Machine-learning estimates, not calculations

{"compound": "bulk 2H-WS2", "system": "Mo-on-W substitution immediately neighbouring Ga on the W sublattice", "method": "ML-estimated HSE06", "binding energy (positive if they attract) (Ga_W(0) + Mo_W(0) → Ga_W–Mo_W(0)) [eV]": -0.07}
{"compound": "β-Si3N4", "system": "Mg_Si-Re_Si complex", "method": "ML-predicted HSE06", "binding energy (positive if they attract) (between neutral defects) [eV]": 4.24}
{"compound": "CuAu-type InGaAs2", "system": "nearest-neighbor pair of a tellurium atom occupying an arsenic site and chlorine in place of one arsenic atom, an ordered alloy", "method": "ML-HSE06", "binding energy of the +3 complex [eV]": -0.49}
{"compound": "α-quartz SiO2", "system": "complex of I replacing an O atom and substitutional Sc on the Si sublattice", "method": "surrogate HSE06", "neutral binding energy [eV]": 6.58}
{"compound": "diamond-cubic Ge", "space_group": "Fd-3m", "system": "complex of a single F atom replacing Ge and the C_Ge substitutional defect at nearest-neighbour separation", "method": "surrogate HSE06", "energy gain upon C_Ge(0) + F_Ge(0) → C_Ge–F_Ge(0) [eV]": 0.94}
{"compound": "monoclinic HfO2", "system": "Se at a site normally held by O adjacent to one N atom in place of a host O atom", "method": "ML-estimated HSE06", "binding energy for N_O(+1) + Se_O(+2) → N_O–Se_O(+3) [eV]": 2.03}
{"compound": "4H-SiC", "space_group": "P63mc", "system": "first-neighbour pair formed by the Ti_C substitutional defect and Ge on the C sublattice", "method": "estimated HSE06", "binding energy (positive if they attract) (Fermi level at the conduction band's bottom) [eV]": -0.02}
{"compound": "HfZrO4", "space_group": "Pc", "system": "1NN complex of one Cu atom in an interstitial position with La occupying one Hf site, an ordered alloy", "method": "surrogate HSE06", "binding energy for La_Hf(-1) + Cu_i(-1) + e⁻ → La_Hf–Cu_i(-3) [eV]": 0.33}
{"compound": "tetragonal SrTiO3", "system": "Cl-on-O substitution adjacent to N at an interstitial site", "method": "ML-HSE06", "charge-conserving binding energy for Cl_O(+1) + N_i(0) → Cl_O–N_i(+1) [eV]": -0.23}
{"compound": "α-SnO", "system": "one C atom in place of a host Sn atom with Mn at a site normally held by Sn as its nearest neighbour", "method": "estimated HSE06", "energy lowering upon pairing, C_Sn(+1) + Mn_Sn(0) → C_Sn–Mn_Sn(+1) [eV]": 0.5}
{"compound": "2H-MoS2", "space_group": "P63/mmc", "system": "Ge on Mo's site next to interstitial Mo", "method": "ML-HSE06", "binding energy, neutral complex from neutral partners [eV]": 3.41}
{"compound": "h-BN", "system": "interstitial Fe next to interstitial Ni", "method": "ML-HSE06", "binding energy (positive if they attract) (between neutral defects) [eV]": 1.26}
{"compound": "w-AlN", "system": "B at an Al site paired with Si at a N site", "method": "ML-estimated HSE06", "fixed-charge binding energy (q = +3) [eV]": 2.79}
{"compound": "zinc-blende GaAs", "system": "1NN complex of B at a site normally held by Ga with one Y atom in place of a host Ga atom", "method": "estimated HSE06", "neutral complex dissociation energy [eV]": 0.18}
{"compound": "Si-I", "system": "nearest-neighbor pair of a Fe_i interstitial and an extra, interstitial Be atom", "method": "ML-predicted HSE06", "binding energy for E_F pinned at the conduction band's bottom [eV]": 0.63}
{"compound": "SiGe, ordered as zinc blende (the real alloy is random)", "system": "Pt-on-Ge substitution paired with the Al_Si substitutional defect at nearest-neighbour distance", "method": "estimated HSE06", "binding energy of the -2 complex [eV]": 0}
{"compound": "monoclinic ZrO2", "system": "Hf occupying one Zr site and the N interstitial side by side", "method": "ML-predicted HSE06", "reaction energy gain for Hf_Zr(0) + N_i(+1) → Hf_Zr–N_i(+1) [eV]": 0.01}
{"compound": "CaF2", "space_group": "Fm-3m", "system": "P on F's site next to interstitial F", "method": "surrogate HSE06", "complex binding energy, P_F(+6) + F_i(-1) → P_F–F_i(+5) [eV]": 4.38}
{"compound": "wurtzite GaN", "system": "nearest-neighbor pair of an O_N substitution and hafnium at a gallium site", "method": "surrogate HSE06", "binding energy (positive if they attract) (Hf_Ga(+1) + O_N(+1) + 2 e⁻ → Hf_Ga–O_N(0)) [eV]": -0.25}
{"compound": "bixbyite In2O3", "space_group": "Ia-3", "system": "nearest-neighbor pair of a hafnium atom occupying an indium site and a Cl_O substitution", "method": "surrogate HSE06", "binding energy of the neutral pair [eV]": -0.63}
{"compound": "MgO", "space_group": "Fm-3m", "system": "Sc-on-Mg substitution paired with an interstitial H atom at nearest-neighbour distance", "method": "ML-estimated HSE06", "binding energy with the Fermi level at mid-gap [eV]": -0.45}
{"compound": "β-Ga2O3", "system": "N interstitial with a single Hf atom replacing Ga as its nearest neighbour", "method": "surrogate HSE06", "binding energy evaluated at the host's own trapped hole's level [eV]": -1.51}
{"compound": "wurtzite ZnO", "system": "Ga on O's site next to Mn on Zn's site", "method": "estimated HSE06", "binding energy of the +3 complex [eV]": 0.79}
{"compound": "anatase TiO2", "system": "F on the O sublattice adjacent to the Se_O substitutional defect", "method": "ML-HSE06", "binding energy associated with F_O(+1) + Se_O(+4) → F_O–Se_O(+5) [eV]": -0.19}
{"compound": "C", "space_group": "No. 227", "system": "pair made of substitutional aluminum and an interstitial vanadium atom", "method": "surrogate DFT-HSE06", "pairing energy for Al_C[−] + vanadium_i[0] -> (Al_C-vanadium_i)[−] (positive = bound) [eV]": 1.13}
{"compound": "sphalerite (ZnS)", "system": "Sn_Zn-S_i pair", "method": "surrogate HSE06", "association energy for Sn_Zn(0) + S_i(0) → Sn_Zn–S_i(0) [eV]": 0.95}
{"compound": "bixbyite Y2O3", "system": "one O atom in an interstitial position in the first coordination shell of an extra Cu atom between lattice sites", "method": "surrogate HSE06", "association energy for Cu_i(-1) + O_i(-2) → Cu_i–O_i(-3) [eV]": -0.22}
{"compound": "θ-Al2O3", "system": "Ta at an Al site beside F substituting for O", "method": "estimated HSE06", "fixed-charge binding energy (q = +1) [eV]": 0.42}
{"compound": "zinc-blende InP", "system": "nearest-neighbor pair of a Ga_P substitution and substitutional Ga on the In sublattice", "method": "surrogate HSE06", "charge-neutral pair binding energy [eV]": 0.43}
{"compound": "crystalline InGaZnO4, with Ga and Zn ordered in rows", "system": "As on the Ga site paired with Fe at a Ga site", "method": "ML-HSE06", "fixed-charge binding energy (q = +2) [eV]": 0.07}
{"compound": "rutile SnO2", "space_group": "P42/mnm", "system": "Fe interstitial in the first coordination shell of Ba substituting for Sn", "method": "ML-estimated HSE06", "reaction energy gain for Ba_Sn(-2) + Fe_i(+1) → Ba_Sn–Fe_i(-1) [eV]": 1.33}
{"compound": "zircon-type HfSiO4", "system": "copper at a hafnium site next to manganese on the hafnium site", "method": "ML-predicted HSE06", "energy lowering upon pairing, Cu_Hf(-1) + Mn_Hf(0) → Cu_Hf–Mn_Hf(-1) [eV]": 0.54}